Neural-network predictions for real and hypothetical materials.

Task: estimate the ML-HSE06 with spin–orbit coupling result for Ge/InSb on GaP(001) (remark: this method failed a lab check).
Answer: Ev(Ge) - Ev(InSb) -0.7 eV

Q: What does ML-DFT-r2SCAN give for monoclinic Hf4BN2 (#12)?
A: The rigidity modulus is 129 GPa.

Q: What does ML-DFT-r2SCAN give for the (101) surface of Zr3Cu2Zn (P4/mmm)?
A: The electron work function is 3.7 eV.

Q: What does ML-r²SCAN+rVV10 with HSE06 band edges give for a ZrSiSe (001) contact to t-HfO2 (100) (remark: this method failed a lab check)?
A: The electron Schottky barrier is 4.2 eV.